{"formula": "MoSeS", "sg": "P-3m1", "case": "N dopant on a S site (N_{S})", "xc": "ML-r²SCAN+rVV10 with HSE06 band edges", "remark": "further charges may be stable", "(-1/0) CTL above the VBM [eV]": 0.2}
{"formula": "Fm-3m Mg2Ge(111) deposited on F-43m SiGe(110)", "xc": "ML-r²SCAN+rVV10 with HSE06 band edges", "band offset VBM(Mg2Ge) − VBM(SiGe) [eV]": -0.1}
{"formula": "K2SO3", "sg": "P-3m1", "case": "(0001) surface", "xc": "ML-DFT (r2SCAN)", "IP [eV]": 3.8}
{"formula": "strontium scandium bismuth oxide (SrSc2Bi2O)", "sg": "P4/mmm", "xc": "ML-r²SCAN+rVV10", "bare plasma frequency ωpl [eV]": 1.9}
{"formula": "amorphous As0.49Sb0.18Se0.12S0.21", "xc": "an ML model of a learned potential", "mass per unit volume [g/cc]": 4.4}
{"formula": "ScMgHf intermetallic", "sg": "P4/nmm", "xc": "ML-DFT (r2SCAN)", "shear elastic modulus [GPa]": 37}
{"formula": "Cs2PdTe2", "sg": "Pmmn", "xc": "ML-r²SCAN+rVV10", "E_f [eV/atom]": -1.0}
{"formula": "amorphous B0.51W0.49O2.235", "xc": "ML-r²SCAN with HSE06's shift", "remark": "a learned potential made the glass; this method failed a lab check", "estimated Tauc gap [eV]": 4.2}
{"formula": "lithium oxide (Li2O2)", "sg": "C2/m", "case": "N dopant on an O site (N_{O})", "xc": "ML-hybrid DFT (HSE06)", "remark": "further charges may be stable", "(0/+1) CTL above the VBM [eV]": 1.2}
{"formula": "hafnium gallium germanide (Hf4GaGe)", "sg": "I422", "xc": "ML-DFT (r2SCAN)", "bulk modulus B [GPa]": 135}
{"formula": "Sn(101)/monolayer GeS contact", "xc": "ML-r²SCAN+rVV10", "Wad (unrelaxed) [J/m2]": 0.5}
{"formula": "Fe4Al3 intermetallic", "sg": "P4/nmm", "case": "(001) surface", "xc": "ML-DFT (r2SCAN)", "surface energy γ [J/m2]": 1.5}